Neural-network predictions (not calculations):

Q: What does ML-r2SCAN+rVV10 give for hexagonal Mg(0001) on top of cubic ThO2(111) (remark: this method failed a lab check)?
A: The work of separation is 0.6 J/m^2.

Task: estimate the ML-r2SCAN+rVV10 result for rhombohedral RbLuS2(0001) on top of rhombohedral Ba2NF(10-14) (remark: this method failed a lab check).
Answer: work of separation 0.3 J/m^2

Q: What does ML-r2SCAN+rVV10 give for cubic CoSi(100) on top of β-BeO2H2(011) (remark: this method failed a lab check)?
A: The work of separation is 0.6 J/m^2.

Task: estimate the ML-r2SCAN+rVV10 result for tetragonal PaAs2(001) on top of NaCl-type LiI(100) (remark: this method failed a lab check).
Answer: work of separation 0.4 J/m^2

Task: estimate the ML-r2SCAN+rVV10 result for tetragonal SnO(001) on top of tetragonal CuGaS2(101), lattice match 2 (remark: this method failed a lab check).
Answer: work of separation 0.4 J/m^2

Q: What does ML-r2SCAN+rVV10 give for Fd-3m LaNi2(111) on Pm-3m HoTl(111) (remark: this method failed a lab check)?
A: The work of separation is 2.3 J/m^2.

Task: estimate the ML-r2SCAN+rVV10 result for rutile-type IrO2(100) on top of hexagonal Ru(10-10), lattice match 4 (remark: this method failed a lab check).
Answer: work of separation 3.7 J/m^2

Task: estimate the ML-r2SCAN+rVV10 result for tetragonal CuMnAs(110) on top of tetragonal CuAu(101) (remark: this method failed a lab check).
Answer: work of separation 2.2 J/m^2

Q: What does ML-r2SCAN+rVV10 give for rhombohedral LaCuO2(01-12) on top of cubic AlAs(100) (remark: this method failed a lab check)?
A: The work of separation is 1.3 J/m^2.

Task: estimate the ML-r2SCAN+rVV10 result for I4/mmm CaO2(001) on P-4m2 Ga2AsP(100) [zincblende (110)] (remark: this method failed a lab check).
Answer: work of separation 0.8 J/m^2

Q: What does ML-r2SCAN+rVV10 give for monoclinic V2O5(001) on top of tetragonal BaO2(001) (remark: this method failed a lab check)?
A: The work of separation is 0.5 J/m^2.

Q: What does ML-r2SCAN+rVV10 give for tetragonal W2B(001) on top of anti-ThCr2Si2-type Gd2BiO2(101) (remark: this method failed a lab check)?
A: The work of separation is 2.2 J/m^2.

Q: What does ML-r2SCAN+rVV10 give for I4/mmm Dy2O2Te(102) on P4mm PbTiO3(100) (remark: this method failed a lab check)?
A: The work of separation is 1.7 J/m^2.

Q: What does ML-r2SCAN+rVV10 give for B1 KF(100) on top of cubic Fe(100) (remark: this method failed a lab check)?
A: The work of separation is 0.6 J/m^2.

Task: estimate the ML-r2SCAN+rVV10 result for cubic ZrO2(111) on top of high-temperature BaGeO3(001) (remark: this method failed a lab check).
Answer: work of separation 0.9 J/m^2

Q: What does ML-r2SCAN+rVV10 give for Pm-3m RbCaF3(110) on C2/m Ni3Sn4(001) (remark: this method failed a lab check)?
A: The work of separation is 0.7 J/m^2.